Output of a DFT surrogate for possibly hypothetical materials (not calculations).

Calculations on tetragonal Ba3SrGa8O16 [P4/m] with ML-r2SCAN yield a hole effective mass m_h* of 5 m₀.
With ML-r2SCAN, we obtain for the (312) surface of BiZn24V15O64 [Cm] a valence band maximum below the vacuum level of 7.2 eV.